Estimates, from a fitted model

Reminder to self: ML-estimated Young's modulus of the Nb-Co compound Nb1.13Co1.87 = 239 GPa.
Reminder to self: ML-estimated electrical resistivity of the Ru-Cu compound RuCu3 = 23 μΩ cm.
Reminder to self: ML-estimated direct band gap of SrLiAsO4 = 5.20 eV.
Reminder to self: ML-estimated volume per atom of orthorhombic yttrium copper iridium oxide (YCuIr2O8) (space group Pbca, No. 61) = 12.13 Å³ per atom.
Reminder to self: ML-estimated indentation hardness of TlBr0.5N0.5 = 0.73 GPa.
Reminder to self: ML-estimated formation enthalpy of lithium manganese indium sulfide (Li6Mn3In4S15) = -1.01 eV per atom.
Reminder to self: ML-estimated volume modulus of scandium tantalum niobium oxide (Sc2TaNbO8) = 176 GPa.
Reminder to self: ML-estimated forbidden gap of potassium magnesium telluride (K2Mg3Te4) = 3.06 eV.